## Cs<sub>2</sub>ZrF<sub>6</sub> (space group P-31m, No. 162)
ML-r2SCAN+D4 results
shear modulus: 10 GPa

## NaCdBO3 (space group P-1)
ML-r2SCAN+rVV10 results
shear modulus: 27 GPa

## Li<sub>2</sub>MnTeO<sub>6</sub> (space group R3, No. 146)
ML-r2SCAN+U results
shear modulus: 75 GPa

## Zr<sub>6</sub>Ga<sub>4</sub>Co<sub>3</sub>Mo<sub>26</sub> (space group P4, No. 75)
ML-r²SCAN results
shear modulus: 95 GPa

## LiBiP<sub>2</sub>O<sub>7</sub> (space group P2<sub>1</sub>, No. 4)
ML-r²SCAN results
shear modulus: 31 GPa

## HfTh<sub>2</sub>N<sub>4</sub> (space group Cmcm, No. 63)
ML-r²SCAN results
shear modulus: 82 GPa

## Hf<sub>3</sub>Zr<sub>2</sub>Ti<sub>4</sub>Cu<sub>3</sub>Rh<sub>6</sub> (space group P4mm, No. 99)
ML-r²SCAN results
shear modulus: 60 GPa

## PrCoPb (space group P4/nmm, No. 129)
ML-r²SCAN results
shear modulus: 30 GPa

## Y<sub>3</sub>InTeC<sub>4</sub> (space group Pnnm, No. 58)
ML-r2SCAN+rVV10 results
shear modulus: 46 GPa

## ScTiRh<sub>2</sub>Pt<sub>4</sub> (space group I4/mmm, No. 139)
ML-PBEsol results
shear modulus: 123 GPa

## La<sub>2</sub>Cu<sub>4</sub>AlGe<sub>3</sub> (space group P-4m2, No. 115)
ML-r²SCAN results
shear modulus: 57 GPa

## WTaB (space group Pnma, No. 62)
ML-r²SCAN results
shear modulus: 195 GPa